Crystal  Space group  Case  Method  Remark  Result
CuVO$_2$(SeO$_4$)·H$_2$O  No. 14  (1 0 0) facet  ML-r2SCAN meta-GGA  -  surface energy 0.29 J/m²
Fe (110)/C-terminated Ti$_3$AlC (111)  -  -  ML-r²SCAN+rVV10  this method failed a lab check  interface separation energy 4.94 J/m²
Sr3CoLuO6  R-3c  (10-14) surface  ML-r2SCAN meta-GGA  -  surface energy 1.35 J/m²
Ca$_4$MgO$_5$  No. 87  -  ML-r2SCAN meta-GGA  -  static relative permittivity 19.6
Zn4SSe3  C2/m  -  ML-r²SCAN+rVV10  -  r2SCAN-BTE orientationally averaged lattice thermal conductivity at room temperature in the isotopically pure limit 9.9 W/mK
film of c-BN (110) on tetragonal NdOBr (001)  -  -  ML-r²SCAN+rVV10 with HSE06 band edges  4f levels left out  ΔE$_v$ (BN relative to NdOBr) -0.11 eV
S$_2$Se$_5$  No. 12  temperature: 300 K  ML-r²SCAN+rVV10  -  lattice thermal conductivity without isotope scattering 1.14 W/mK
Ni$_5$Ga$_3$ contact to 4H-SiC (0001)  -  -  ML-r²SCAN with HSE06 band edges  this method failed a lab check  electron injection barrier 1.36 eV
ZnGeO2  P1  -  ML-HSE06 hybrid DFT  -  optical dielectric constant 4.23
Fe-B-Co amorphous alloy (18 at.% B and 9 at.% Co, balance Fe)  -  -  ML-r2SCAN meta-GGA  a learned potential made the glass  mass density (ρ) 7.49 g/cm^3
LaB$_6$ contact to ZnSe (001)  -  -  ML-r2SCAN meta-GGA  -  interface energy per unit area 0.48 J/m²
anti-PbCl2-type Cs$_2$S (100) with a fcc Al (111) overlayer  -  -  ML-r²SCAN+rVV10 with HSE06 band edges  this method failed a lab check  electron injection barrier 2.74 eV
amorphous barium lanthanum oxide (Ba$_{0.82}$La$_{0.18}$O$_{1.09}$)  -  -  ML-r²SCAN+rVV10  a learned potential made the glass  elastic modulus 39.9 GPa
V$_2$(BF$_4$)F$_6$  No. 1  -  ML-PBEsol+U  -  static relative permittivity 5.25
film of hexagonal SrAs (10$\bar{1}$0) on tetragonal HfO$_2$ (100), lattice match 2  -  -  ML-r²SCAN+rVV10 with HSE06 band edges  -  ΔE$_v$ (SrAs relative to HfO$_2$) 3.81 eV
La$_2$CuRuO$_6$  No. 11  -  ML-r2SCAN meta-GGA  -  effective hole mass 2.84 m_e
amorphous P41Si30Na29 oxide  -  -  ML-r²SCAN with HSE06's shift  a learned potential made the glass; this method failed a lab check  estimated optical band gap (Tauc) 6.97 eV
V$_2$CN  No. 123  -  ML-r2SCAN meta-GGA  -  room-temperature resistivity 31.2 μΩ·cm
cesium monoantimonide (CsSb)  No. 14  Sn substitutional on Sb (Sn$_{Sb}$)  ML-HSE06 hybrid DFT  further charges may be stable  (-/0) defect level above the top of the valence band 0.83 eV
La$_4$Si$_2$O$_7$Se$_3$  No. 141  -  ML-r2SCAN meta-GGA  -  static relative permittivity 19.2
Rb$_2$AgMgCl$_6$  No. 12  -  ML-r²SCAN+U+rVV10  -  effective hole mass 3.19 m_e
Zr6FeAl2 on Si(111)  -  -  ML-r2SCAN meta-GGA  -  interface energy per unit area -0.33 J/m²
amorphous hafnium aluminum oxide (Hf$_{0.89}$Al$_{0.11}$O$_{1.945}$)  -  -  ML-r²SCAN+rVV10  a learned potential made the glass  mass density (ρ) 9.02 g/cm^3
Sc$_3$BiSe$_2$  No. 71  -  ML-r²SCAN+rVV10  -  estimated energy band gap 0.00 eV